Values estimated by a neural network for real and hypothetical materials:

With ML-hybrid DFT (HSE06), we obtain for SbVF8 in P21/m an estimated band gap E_g of 3.68 eV. With ML-DFT (r2SCAN), we obtain for Sr3Al2Si3Sb2P6 in P1 a r2SCAN-calculated ε_inf of 9.0. Calculations on NiGaF7 in P21/c with ML-r2SCAN+rVV10 yield a modulus of elasticity in shear of 33.4 GPa. Calculations on Se migration by the vacancy mechanism in Sc2AsSe in P63/mmc (path: the easiest) with ML-r2SCAN on a learned potential's paths yield a migration energy of 2.57 eV. With ML-hybrid DFT (HSE06), we obtain for CdAgAsS4 in I-4 an estimated band gap E_g of 2.47 eV. With ML-DFT (r2SCAN), we obtain for V3ScO9 in P21/m a r2SCAN-BTE orientationally averaged lattice thermal conductivity at 300 K in the isotopically pure limit of 3.4 W m⁻¹ K⁻¹. With ML-r2SCAN+rVV10, we obtain for amorphous Si89Hf6Li5 oxide (remark: a learned potential made the glass) a density (d) of 2.56 g cm⁻³. With ML-r2SCAN+U, we obtain for SnGe2O6 in C2/c a conduction-band effective mass of 0.35 mₑ. Calculations on β-Al1.5In0.5O3/β-Ga2O3 on β-Al0.75In0.25GaO3(001) with an ML model of a dielectric-dependent hybrid with spin–orbit coupling (remark: this method failed a lab check) yield a valence-band offset (β-Al1.5In0.5O3 minus β-Ga2O3) of -0.26 eV. With ML-DFT (r2SCAN), we obtain for RaBa2Ge2O7 in P-421m a conduction-band effective mass of 0.41 mₑ. Calculations on 1L-HfS2 supported on NiSi2 (111) with ML-r2SCAN+rVV10 with HSE06 band edges (remark: this method failed a lab check) yield an electron Schottky barrier of 0.35 eV. With ML-DFT (r2SCAN), we obtain for a (110)-oriented YGe surface in Cmcm a work function Φ of 2.45 eV. With ML-DFT (r2SCAN), we obtain for Au2MgPt2 in Immm an intraband plasma frequency of 5.95 eV. With ML-r2SCAN with HSE06 band edges, we obtain for a Sc5Si3 contact on Si (100), with interfacial H (remark: this method failed a lab check) an electron Schottky barrier of 0.15 eV. With ML-DFT (r2SCAN), we obtain for the (10-11) surface of Ti3MoC4 in P63/mmc a work function Φ of 3.96 eV. Calculations on a (100)-oriented Cr5Be2Ba3Se13 surface in Fd-3m with ML-DFT (r2SCAN) yield an E_surf of 0.46 J/m2. With ML-DFT (r2SCAN), we obtain for a neutral vacant oxygen site (Va_{O}) in Hf2CuO6 in P321 (at the O-rich extreme) an energy of formation of 0.95 eV. Calculations on Y4Ca5Ba3Po14 in R-3m with ML-r2SCAN+rVV10 yield an effective hole mass of 0.43 mₑ. With ML-DFT (r2SCAN), we obtain for a (0001)-oriented Na2SrMgP2O8 surface in P-3 (from the bulk band edges) an E_vac − E_VBM of 5.81 eV. With ML-hybrid DFT (HSE06), we obtain for Ti3MgLa2O10 in P-6m2 a heat of formation of -3.30 eV atom⁻¹. Calculations on Re8WN in R3m with ML-DFT (r2SCAN) yield a modulus of elasticity in shear of 173 GPa. Calculations on NiB2S4O16 in C2/c with ML-hybrid DFT (HSE06) yield an ε_inf of 2.45. With ML-DFT (r2SCAN), we obtain for Zr4LiN5 in I4/m an estimated band gap E_g of 0.00 eV. Calculations on the AgNbO3–La0.5Y0.5Al0.75Sc0.25O3 heterointerface, coherently strained to (001)-oriented PbSnO3 with an ML model of a dielectric-dependent hybrid with spin–orbit coupling (remark: this method failed a lab check) yield a conduction-band offset (La0.5Y0.5Al0.75Sc0.25O3 minus AgNbO3) of 3.32 eV.